Machine-learning estimates for known or invented materials (not calculations)

We ran ML-r²SCAN+rVV10 on melt-quenched amorphous SiO2–La2O3–HfO2 (61.1 mol% SiO2, 27.4 mol% La2O3, 11.5 mol% HfO2) (remark: a learned potential made the glass) and found that its Young's modulus is 80 GPa. When Pd hopping between interstitial positions in Pd4CaAs2 (space group P4_2/mnm) (path: the easiest) is calculated with ML-r²SCAN on a learned potential's paths, the migration barrier is 0.5 eV. When In0.5625Ga0.4375P/In0.125Ga0.875As0.625P0.375 on GaAs(001) is calculated with ML-HSE06 + spin-orbit coupling (remark: this method failed a lab check), the electron barrier from the first layer into the second is 0.0 eV. When Sn3Fe6MnF28 (space group C2) is calculated with ML-r²SCAN+U, the mean electron effective mass is 12 m_e. When the crystalline HfN/a-SiO2 interface is calculated with ML-r2SCAN meta-GGA (remark: a learned potential made the glass; this method failed a lab check), the effective work function is 4.7 eV. When AgHgF3 (space group R3c) is calculated with ML-r2SCAN meta-GGA, the formation energy is -1.4 eV/atom. We ran ML-r2SCAN meta-GGA on the aluminum–platinum anti-site defect pair in Pt5Al3 (space group P4/mmm) (charge: 0) and found that its energy to exchange two nearby atoms is 1.6 eV. When GaVAlNbTi4O16 (space group P-1) is calculated with ML-r²SCAN+rVV10, the hole mass is 3.0 m_e. When the (211) surface of Ca3RuO (space group Pm-3m) is calculated with ML-r2SCAN meta-GGA, the work function is 2.6 eV. We ran ML-r²SCAN+rVV10 with HSE06 band edges on a FeB-type ZrGe(110) contact to rhombohedral NaRhO2(0001) (remark: this method failed a lab check) and found that its electron barrier is 1.8 eV. When orthorhombic SrZrO3(010) on top of PbFCl-type NdOCl(001) is calculated with ML-r²SCAN+rVV10 with HSE06 band edges (remark: 4f levels left out), the valence offset (film less substrate) is 1.8 eV. We ran ML-r²SCAN+rVV10 with HSE06 band edges on chalcopyrite MgGeAs2(100) on top of β-SiB3(110) and found that its valence offset (film less substrate) is 0.6 eV. We ran ML-r2SCAN meta-GGA on Eu2CN2F2 (space group P-3m1) and found that its hole mass is 21 m_e. When Zn3Sr2As2O2 (space group I4/mmm) is calculated with ML-r2SCAN meta-GGA, the electronic permittivity is 8.0. When TcCd11As24 (space group C222) is calculated with ML-r2SCAN meta-GGA, the static dielectric constant is 18. When Al2InAs3 (space group P-4m2) is calculated with ML-r²SCAN, without spin-orbit coupling, averaged at 300 K, the mean hole mass is 0.5 mₑ.